Calculated results with some random noise added

monoclinic HfO2 in P21/c, La on Hf's site next to Sn on Hf's site
functional: approximate HSE06
remark: the host may rearrange around La_Hf–Sn_Hf(+1)
transition level above valence band (+2/+1): -0.18 eV